Learned estimates of DFT results for materials that may not exist (not calculations).

In$_{0.8125}$Ga$_{0.1875}$P–In$_{0.125}$Al$_{0.5625}$Ga$_{0.3125}$Sb heterointerface (substrate: InP(110))
functional: ML-HSE06 + spin-orbit coupling
estimated E$_g$(first layer): 1.29 eV

InAs0.1875P0.8125/In0.875Ga0.125As0.8125P0.1875 on InP(001)
functional: ML-HSE06 + spin-orbit coupling
estimated E$_g$(first layer): 1.17 eV

AlP$_{0.75}$Sb$_{0.25}$–InP heterointerface (substrate: Ge(001))
functional: ML-HSE06 + spin-orbit coupling
estimated E$_g$(first layer): 1.45 eV

ZnS$_{0.9375}$Te$_{0.0625}$–Ge heterointerface (substrate: Ge(110))
functional: ML-HSE06 + spin-orbit coupling
estimated E$_g$(first layer): 2.24 eV

Si$_{0.09375}$Ge$_{0.90625}$–Si$_{0.5}$Ge$_{0.5}$ heterointerface (substrate: In$_{0.25}$Ga$_{0.75}$As(110))
functional: ML-HSE06 + spin-orbit coupling
estimated E$_g$(first layer): 0.442 eV

In$_{0.375}$Al$_{0.625}$P–In$_{0.5}$Al$_{0.3125}$Ga$_{0.1875}$As$_{0.8125}$P$_{0.1875}$ heterointerface (substrate: GaAs(001))
functional: ML-HSE06 + spin-orbit coupling
estimated E$_g$(first layer): 2.14 eV

Ge$_{0.9375}$Sn$_{0.0625}$–Si$_{0.9375}$Ge$_{0.0625}$ heterointerface (substrate: Si(110))
functional: ML-HSE06 + spin-orbit coupling
estimated E$_g$(first layer): 0.190 eV

Si$_{0.96875}$Ge$_{0.03125}$–Si$_{0.875}$Ge$_{0.125}$ heterointerface (substrate: Si$_{0.75}$Ge$_{0.25}$(110))
functional: ML-HSE06 + spin-orbit coupling
estimated E$_g$(first layer): 1.06 eV

Al$_{0.625}$Ga$_{0.375}$Sb–InN$_{0.9375}$P$_{0.0625}$ heterointerface (substrate: InP(001))
functional: ML-HSE06 + spin-orbit coupling
estimated E$_g$(first layer): 0.98 eV

Zn$_{0.4375}$Cd$_{0.5625}$Se–InP heterointerface (substrate: InP(001))
functional: ML-HSE06 + spin-orbit coupling
estimated E$_g$(first layer): 1.68 eV

In$_{0.125}$Ga$_{0.875}$As$_{0.4375}$P$_{0.5625}$–Zn$_{0.875}$Cd$_{0.125}$Se heterointerface (substrate: In$_{0.4375}$Al$_{0.5625}$P(001))
functional: ML-HSE06 + spin-orbit coupling
estimated E$_g$(first layer): 1.69 eV

Ge$_{0.90625}$Sn$_{0.09375}$–Si$_{0.4375}$Ge$_{0.5625}$ heterointerface (substrate: Si$_{0.75}$Ge$_{0.25}$(001))
functional: ML-HSE06 + spin-orbit coupling
estimated E$_g$(first layer): 0.301 eV

In$_{0.1875}$Al$_{0.8125}$As–In$_{0.625}$Al$_{0.375}$As$_{0.5}$Sb$_{0.5}$ heterointerface (substrate: GaSb(001))
functional: ML-HSE06 + spin-orbit coupling
estimated E$_g$(first layer): 1.17 eV

Zn$_{0.5625}$Cd$_{0.4375}$Se–Hg$_{0.1875}$Cd$_{0.5}$Mg$_{0.3125}$S heterointerface (substrate: Zn$_{0.625}$Cd$_{0.375}$Se(001))
functional: ML-HSE06 + spin-orbit coupling
estimated E$_g$(first layer): 1.81 eV

Al$_{0.5}$Ga$_{0.5}$As–Al$_{0.875}$Ga$_{0.125}$As$_{0.5}$P$_{0.5}$ heterointerface (substrate: InAs(110))
functional: ML-HSE06 + spin-orbit coupling
estimated E$_g$(first layer): 0.56 eV

Zn0.3125Cd0.6875Se/In0.5Al0.5As on InAs(110)
functional: ML-HSE06 + spin-orbit coupling
estimated E$_g$(first layer): 1.42 eV